Machine-learning estimates, not calculations

| crystal | theory | work of separation [J/m²] |
|---|---|---|
| La$_{2}$TiO$_{5}$(100) (Pnma)/Sb$_{2}$Se$_{3}$(100) (Pnma) junction | surrogate r²SCAN+rVV10 | 0.78 |
| Rb$_{2}$HgO$_{2}$(110) (I4/mmm)/MoO$_{3}$(100) (Pnma) junction | surrogate r²SCAN+rVV10 | 0.31 |